Estimates for ideal, clean interfaces

| compound | method | remark | work of separation [J/m²] |
|---|---|---|---|
| orthorhombic Pd2B (010)/tetragonal TaAs (001) | ML-r2SCAN+rVV10 | - | 3.77 |
| body-centered cubic V (111)/t-HfO2 (101) | ML-r2SCAN+rVV10 | this method failed a lab check: work of separation | 2.35 |
| cubic Laves phase MgCu2 (111)/cubic CdS (100) | ML-r2SCAN+rVV10 | this method failed a lab check: work of separation | 1.96 |
| cubic NbRuSb (100)/NaCl-type NaI (100) | ML-r2SCAN+rVV10 | - | 0.89 |